Surrogate-model predictions

[estimated r2SCAN+rVV10] film of FeSn(0001) on LuS(100): W_sep = 1.8 J m⁻²
[estimated r2SCAN+rVV10] Cmcm LaRh(010) on I-42d CdSiAs2(110) (remark: this method failed a lab check: work of separation): W_sep = 1.6 J m⁻²
[estimated r2SCAN+rVV10] film of hexagonal La(0001) on PdSi(101): W_sep = 2.8 J m⁻²
[estimated r2SCAN+rVV10] film of Sb(0001) on CeO2(111) (remark: this method failed a lab check: work of separation): W_sep = 0.4 J m⁻²